ML estimates:

## amorphous C51In30Ta19 at 2.617 g/cm³
ML-r2SCAN+rVV10 results
remark: a learned potential made the glass
ΔE$_{form}$: 0.21 eV per atom